A fitted model's guesses for real and hypothetical materials (not first-principles results)

| Formula | Space group | System | Functional | Remark | Result |
|---|---|---|---|---|---|
| dibarium nitride (Ba2N) | R-3m | - | ML-r2SCAN+rVV10 | - | zero-point energy 25.3 meV/atom |
| C13H9MnAsO5 | Imma | - | ML-r2SCAN+rVV10 and HSE06 | - | frequency ω of the strongest infrared-active mode 1278 cm-1 |
| Mg3CdGe2Te8 | I-4 | - | ML-r2SCAN+rVV10 | - | V/N 33.3 Å3/atom |
| NdCa3Rh | P2_1/m | (0 0 1) surface plane | ML-r2SCAN | - | direction-averaged surface stress (tensile positive) 0.30 N/m |
| non-crystalline 71.6TiO2–19.8B2O3–3.7Nb2O5–4.9BaO (mol%) | - | - | ML-r2SCAN with HSE06's shift | a learned potential made the glass; this method failed a lab check | n(633 nm) 2.115 |
| PrTiVCd14Se20 | P-1 | - | ML-r2SCAN+rVV10 shifted to the HSE06 gap | 4f levels left out | estimated absorption onset energy minus bandgap 0.100 eV |
| C14H16S2 | P21/c | - | ML-r2SCAN+rVV10 shifted to the HSE06 gap | - | estimated absorption onset energy minus bandgap 0.085 eV |
| NiAl(110) on LaInO3(100) (orthorhombic perovskite structure) | - | - | ML-r2SCAN+rVV10 | this method failed a lab check | metal–substrate work of adhesion W_a (not exceeding 2σ_metal) 1.74 J m-2 |